Surrogate-model predictions

Calculations on a Na(100)/PdTe(10-10) stack with estimated r²SCAN+rVV10 yield an interface separation energy of 1.4 J/m^2.

Calculations on a Be(0001)/ScSb(100) stack with estimated r²SCAN+rVV10 yield an interface separation energy of 1.4 J/m^2.

Calculations on a Ta4N5(100)/NbC(100) stack with estimated r²SCAN+rVV10 yield an interface separation energy of 2.3 J/m^2.

Calculations on a CsPbCl3(100)/Sr2TiO4(001) stack with estimated r²SCAN+rVV10 yield an interface separation energy of 0.8 J/m^2.